Output of a DFT surrogate for known or invented materials:

With ML-r2SCAN+rVV10, we obtain for the (100) facet of C₈H₁₄N₂O₉Ba (C2/c) (from the bulk band edges) an electron affinity of 1.00 eV.
With ML-r²SCAN, we obtain for the (101̄2) facet of La₂Co₄InGa (P3̄m1) a tensile surface stress averaged over directions of 0.84 N/m.